Estimates from a network trained on simulations (not first-principles results)

We ran ML-r²SCAN+rVV10 on glassy Zn$_{84}$H$_{16}$ (ρ = 2.391 g/cm³) (remark: a learned potential made the glass) and found that its formation energy is 0.16 eV/atom.
When Al substituting for Ti (AlTi) in Zn$_2$Ti$_3$O$_8$ (No. 212) is calculated with an ML model of the study of a defect (r²SCAN, against HSE06's band edges, with one trapped carrier's self-interaction removed) (remark: further charges may be stable), the defect's formation energy in mid-gap, under the growth that favours it is 0.75 eV.
When amorphous Zr0.6Ga0.4O1.8 on monolayer WS2 is calculated with ML-r²SCAN with hybrid band edges (remark: a learned potential made the glass; this method failed a lab check), the electron barrier is 1.25 eV.
We ran ML-r²SCAN on melt-quenched amorphous Nb$_{66}$Si$_{34}$ (remark: a learned potential made the glass) and found that its density is 7.03 g/cm³.
We ran ML-HSE on RbGaO$_2$ (No. 166) and found that its energy of formation is -1.64 eV/atom.
When AlGaTe$_2$(110) surface (No. 122) is calculated with ML-r²SCAN, the ionization energy is 5.12 eV.
We ran ML-GGA-PBEsol on Zr3TaN4 (Pm-3m) and found that its predicted band gap is 0.00 eV.
When Y4Re5C9 (P-6m2) is calculated with ML-r²SCAN, the plasma energy in r2SCAN is 2.23 eV.
We ran ML-r²SCAN with HSE06 band edges on P substituting for Se (PSe) in PtGeSe (No. 29) (remark: further charges may be stable) and found that its transition level above valence band (0/-1) is 0.00 eV.
When a film of Cu$_3$Au(111) on Sn-ended orthorhombic perovskite-structured SrSnO$_3$(010) is calculated with ML-r²SCAN+rVV10 with HSE06 band edges, the electron barrier is 1.11 eV.
We ran ML-r²SCAN+rVV10 on glassy S$_{60}$Sn$_{24}$Al$_{16}$ (remark: a learned potential made the glass) and found that its formation energy is -0.60 eV/atom.
We ran ML-r²SCAN on Ba$_3$AsN (No. 221) and found that its mean electron mass is 0.32 m_e.